Estimates, from a fitted model

For each compound: ML-estimated ΔH_f [eV per atom]; ML-estimated thermal conductivity κ [W/(m K)]; ML-estimated Debye temperature θ_D [K]
LiNSr, -0.60, 3.4, 372
MgN2Sr2, -0.76, 2.8, 353
Sb2Sr, -0.70, 1.3, 203
I2O7, -0.14, 5.6, 275
Al2CoCu, -0.39, 6.8, 524
CsCa3Cl7, -2.7, 1.2, 219
FORh, -1.3, 11, 395
Cl7OTiV, -1.6, 1.1, 178
dithallium triselenide, -0.23, 0.54, 125
LuRh5, -0.29, 35, 339
Mn2.85Zn0.15N1.95 (I4/mmm), -0.42, 13, 514
FePdRb2S5Tl, -0.77, 1.2, 175
stannic chloride, -1.1, 1.3, 135
Cl5FeHg, -0.9, 1.0, 158
AlH4Rb, -0.29, 2.6, 235
O4Sr3, -2.7, 2.8, 379